Ba3LuB9S18 (P6_3/m) by ML-r²SCAN => single-crystal elastic constant C44 14 GPa
Ba8LaRh7F40 (P-1) by ML-r²SCAN => single-crystal elastic constant C44 28 GPa
CoPd2Pt (I-4m2) by ML-r²SCAN => single-crystal elastic constant C44 102 GPa
Zr7Ta7Cr7MoP4O54 (P2_1/c) by ML-r2SCAN+U => single-crystal elastic constant C44 90 GPa
BaCoP2O7 (P-1) by ML-r2SCAN+U => single-crystal elastic constant C44 33 GPa
CrIn4Zr3N8 (R-3m) by ML-r²SCAN => single-crystal elastic constant C44 80 GPa
Ca4Mn3O3(ZrO3)3(CO3) (P63) by ML-r2SCAN+U => single-crystal elastic constant C44 53 GPa
Zr2GeC (P6_3/mmc) by ML-r²SCAN => single-crystal elastic constant C44 111 GPa
Co2GaGeSb (P3m1) by ML-r²SCAN => single-crystal elastic constant C44 50 GPa
Y2SnS4 (C2/m) by ML-r2SCAN+rVV10 => single-crystal elastic constant C44 27 GPa
Al7Te10 (R32) by ML-r²SCAN => single-crystal elastic constant C44 16 GPa
Ba2Mn3O6 (P2/m) by ML-r²SCAN => single-crystal elastic constant C44 57 GPa
Ca4Co2Ir3Rh3 (Amm2) by ML-r²SCAN => single-crystal elastic constant C44 43 GPa
RbTl6H4F9 (Pm-3m) by ML-r²SCAN => single-crystal elastic constant C44 8 GPa
Ca4In2Al (R-3m) by ML-r²SCAN => single-crystal elastic constant C44 22 GPa
CuGeSnP3 (Cm) by ML-r²SCAN => single-crystal elastic constant C44 57 GPa